Estimates, from a fitted model

ML-estimated total thermal conductivity [W/mK]:
Pr1.6Nd0.4SeO2: 4.41
SnAl2S4 (Cccm): 1.47
Re3S4Cl: 2.32
KAg3O2: 1.02
Rh2TeO6 (P4_2/mnm): 17.0
CaAlMn2Sb6Ga3: 2.09
Ho2TeO2: 4.19
LaMgSnF9: 1.90